A fitted model's guesses for known or invented materials (not first-principles results)

[ML-r²SCAN] monoclinic HfZr2PtO8 (001) surface (space group Cm): filled surface states above valence top = 0.344 eV
[ML-r2SCAN+rVV10 shifted to the HSE06 gap] trigonal SrCa2P2 (space group P-3m1): refractive index at 589 nm (across c) = 2.74